Estimated by a model fitted to DFT

With ML-estimated HSE06, we obtain for C on O's site next to interstitial vanadium (V, which isn't a vacancy) in hexagonal La2O3 in P-3m1 (remark: shallow levels aren't counted) a (+1/0) defect level above the top of the valence band of 3.54 eV.